## Cd2TaP3 (space group Ibam, No. 72)
ML-r2SCANh results
formation energy: -0.24 eV/atom

## La11Cu4Al9 (space group Cmmm, No. 65)
ML-r2SCAN results
predicted band gap: 0.00 eV

## AgP2 (space group P21/c)
ML-LDA results
shear modulus: 34.6 GPa

## amorphous Bi62Ni29Te9 oxide
ML-r2SCAN+rVV10 results
remark: a learned potential made the glass
density: 7.80 g/cm³

## Ni19FeO20 (space group C2/m, No. 12)
ML-r2SCAN+U results
electron effective mass: 1.29 m_e

## La2TiO5 (space group Pnma), O vacancy, in the growth that favours it most
ML-r2SCAN with HSE06 band edges results
remark: further charges may be stable
formation energy with Fermi level in mid gap: -1.98 eV

## a-Sn0.7Nb0.3O2.15/InGaAs2
ML-r2SCAN with hybrid band edges results
remark: a learned potential made the glass; this method failed a lab check
electron barrier: 0.56 eV

## ErAs on AlGaSb2(001)
ML-r2SCAN results
interface energy: 0.75 J/m²

## YTc3Si (space group P4/nmm, No. 129)
ML-r2SCAN results
shear modulus: 69 GPa

## BaGaSnH (space group P3m1), V on Ga's site
ML-DD-RSH-CAM results
remark: further charges may be stable
transition level above valence band (+1/0): 0.01 eV

## Sr2Nb5O9 (space group P4/mmm), (001) surface
ML-r2SCAN results
adsorption energy of H by r2SCAN: -0.58 eV

## melt-quenched amorphous SiAlYON (22.4 at.% Si, 11.6 at.% Al, 6 at.% Y, 37.8 at.% O and 22.2 at.% N)
ML-r2SCAN+rVV10 results
remark: a learned potential made the glass
density: 3.29 g/cm³

## HfRu2Ge2 (space group I4/mmm, No. 139), (001) face
an ML model of the study of adsorption in HSE06+D4 (starting from r2SCAN's structures) results
adsorption energy of CO by HSE06+D4: -1.16 eV

## Ta3N5 (011)–TiN (001) interface
ML-r2SCAN+rVV10 with HSE06 band edges results
electron barrier: -0.01 eV

## SiC (space group R3m, No. 160), point defect Al_Si, optimal growth conditions for forming the defect
ML-r2SCAN with HSE06 band edges results
remark: further charges may be stable
formation energy with Fermi level in mid gap: 0.78 eV

## P63/mmc Zr(0001) on F-43m ScPtSb(110)
ML-r2SCAN+rVV10 with HSE06 band edges results
remark: this method failed a lab check
electron barrier: 0.75 eV